Calculated results with some random noise added

ferroelectric orthorhombic HfO2, H interstitial as a nearest neighbour of substitutional N on the O site; approximate HSE06; binding energy of the neutral pair 4.04 eV
monoclinic ZrO2, C occupying one O site and the La-on-Zr substitution side by side; approximate HSE06; complex binding energy for total charge -1 0.56 eV
4H-SiC, B on Si's site next to Sc on Si's site; approximate HSE06 (remark: at or just beyond a band edge in HSE06); +1/0 thermodynamic level (from VBM) 0.06 eV
wurtzite GaN, B on Ga's site next to interstitial F; approximate HSE06 (remark: B_Ga–F_i can rearrange into a lower defect); ε(0/-1) − E_V 1.39 eV
GeO2 [P3121], Ti migration by the interstitial mechanism, α-quartz, charge +4; approximate r2SCAN; migration barrier (along [0 0 1]) 1.39 eV
Hf0.5Zr0.5O2 in hafnia's polar orthorhombic form, with Hf and Zr in alternate (001) planes, substitutional Al on the Hf sublattice paired with Sc at a Hf site; approximate HSE06 (remark: the host may rearrange around Al_Hf–Sc_Hf(+1); the host may rearrange around Al_Hf–Sc_Hf(0)); ε(+1/0) − E_V 0.97 eV
α-Al2O3, nearest-neighbour pair of Y occupying one Al site and Ti occupying one Al site; approximate HSE06; binding energy of the pair in charge state -2 0.45 eV
β-Ga2O3, substitutional F on the O sublattice next to N on the O site; approximate HSE06; charge-neutral pair binding energy 3.1 eV
β-Si3N4, Hf on Si's site next to O on N's site; approximate HSE06 (remark: some electrons of Hf_Si(-2) may be the host's own; the host may rearrange around O_N(-1)); binding energy for Hf_Si(-2) + O_N(-1) → Hf_Si–O_N(-3) 1.93 eV
zinc-blende GaAs, Se on As's site next to Si on Ga's site; approximate HSE06; fixed-charge binding energy for Se_As(+1) + Si_Ga(+1) + 2 e⁻ → Se_As–Si_Ga(0) 0.1 eV
zinc-blende SiGe, nearest-neighbor pair of an extra, interstitial H atom and a F_i interstitial, an ordered alloy; approximate HSE06 (remark: F_i can rearrange into a lower defect); neutral-state association energy 2.2 eV
α-quartz SiO2, As_Si-F_i pair; approximate HSE06 (remark: the host may rearrange around As_Si–F_i(-2); F_i can rearrange into a lower defect); pair binding energy for a Fermi level at the conduction band's bottom -1.12 eV
cubic InP [F-43m], P occupying one In site as a nearest neighbour of the Cd_In substitutional defect; approximate HSE06; thermodynamic 0/-1 level above the valence band 0.84 eV
HfSiO4 [I41/amd], P on Si's site next to interstitial H; approximate HSE06 (remark: some electrons of P_Si–H_i(-4) may be the host's own; the host may rearrange around P_Si–H_i(-6); some electrons of P_Si–H_i(-6) may be the host's own; P_Si–H_i(-6) may not be converged); transition level above valence band (-4/-6) 6.73 eV
MgO [Fm-3m], F_O substitution paired with a vacant magnesium site; approximate HSE06; transition level for +1/0 relative to the VBM 0.27 eV
In2O3 [Ia-3], Ga_In with a neighbouring V_In [-3], bixbyite; approximate HSE06; diffusion barrier (in all three dimensions) 2 eV